Machine-learning estimates, not calculations

Calculations on Mn_i migration in TiO2 (titanium dioxide) in P42/mnm, tetragonal (rutile, +3 charge state) with ML-HSE yield a migration barrier of 1.15 eV.